Task: estimate the ML-r2SCAN meta-GGA result for monoclinic Nb3MoN6 (P21/m, no. 11).
Answer: estimated band gap 0.0 eV

Q: What does ML-r²SCAN+rVV10 give for the tetragonal Tl2ZnSiSe4 (100) surface (I-4, no. 82)?
A: The surface energy σ is 0.3 J/m^2.

Q: What does ML-r2SCAN meta-GGA give for rhombohedral BiInSe2 (R-3m, no. 166)?
A: The G is 21 GPa.

Q: What does ML-HSE06 hybrid DFT give for a F dopant on a S site in monoclinic Sn5P12S5 (P21, no. 4) (remark: further charges may be stable)?
A: The trap level Et − Ev (+/0) is 0.9 eV.

Q: What does ML-HSEsol give for orthorhombic Si6IrH3 (Cmc21, no. 36)?
A: The εs is 12.

Task: estimate the ML-r2SCAN meta-GGA result for monoclinic Al2Ge2O7 (C2/c, no. 15).
Answer: r2SCAN high-frequency relative permittivity 3.0

Task: estimate the ML-r2SCAN meta-GGA result for the orthorhombic Sc2NiPt (010) surface (Pbcm, no. 57).
Answer: surface energy σ 1.5 J/m^2

Q: What does ML-r²SCAN+rVV10 give for the (20-1) surface of TaOI2Br (C2/m)?
A: The surface energy σ is 0.1 J/m^2.

Task: estimate the ML-r²SCAN+rVV10 result for a-(B2O3)0.472(HfO2)0.4(Al2O3)0.128 (remark: a learned potential made the glass).
Answer: E 77 GPa

Q: What does ML-r2SCAN meta-GGA give for orthorhombic Sm(SeO3)Cl (Pnma, no. 62)?
A: The εs is 8.

Q: What does ML-r²SCAN+rVV10 give for amorphous Ge83Ga9Ta8 oxide (remark: a learned potential made the glass)?
A: The formation energy relative to the pure elements is -1.8 eV/atom.

Q: What does ML-r²SCAN+rVV10 give for the cubic BiTi4S8 (331) surface (F-43m, no. 216)?
A: The electron work function is 4.9 eV.